rhombohedral BaP2Se6 [R3]
functional: ML-r2SCAN+rVV10
effective mass (holes): 1.43 mₑ

rhombohedral ZnGaF6·6H2O [R-3]
functional: ML-r2SCAN+rVV10
effective mass (holes): 13.6 mₑ

SrLaAgSe2S [Cmcm]
functional: ML-r2SCAN+rVV10
effective mass (holes): 1.20 mₑ

rhombohedral BaNi3C4O12 [R32]
functional: ML-r²SCAN
effective mass (holes): 3.8 mₑ

triclinic C4H4I2 [P-1]
functional: ML-r2SCAN+rVV10
effective mass (holes): 2.02 mₑ

monoclinic ordered GaAs0.8P0.2 [P21]
functional: ML-r2SCAN+rVV10
effective mass (holes): 0.41 mₑ

monoclinic Sn7Hf3O20 [P2/m]
functional: ML-r2SCAN+U
effective mass (holes): 2.09 mₑ

orthorhombic Ni3Cs2Te4 [Fmmm]
functional: ML-r2SCAN+rVV10
effective mass (holes): 1.09 mₑ

orthorhombic Al4LiSb4Br [Pmn21]
functional: ML-r2SCAN+rVV10
effective mass (holes): 0.54 mₑ

monoclinic UCsBS4 [P21/m]
functional: ML-r²SCAN
effective mass (holes): 6.0 mₑ

rhombohedral RhIn4TiF8 [R3]
functional: ML-r²SCAN
effective mass (holes): 3.8 mₑ

triclinic C5H6AgClAs4O6 [P-1]
functional: ML-r2SCAN+rVV10
effective mass (holes): 6.2 mₑ

monoclinic TaCa2K3O6 [C2/m]
functional: ML-r²SCAN
effective mass (holes): 4.3 mₑ

triclinic RuPoBr6 [P1]
functional: ML-r2SCAN+rVV10
effective mass (holes): 6.0 mₑ

monoclinic Na2CdI2Br2 [C2/m]
functional: ML-r2SCAN+rVV10
effective mass (holes): 1.63 mₑ

monoclinic AuCsSiS3 [C2/m]
functional: ML-r2SCAN+rVV10
effective mass (holes): 1.23 mₑ